1. tetragonal V4Cr (space group I4/m): ML-DFT (r2SCAN) plasma energy ħω_p 5.14 eV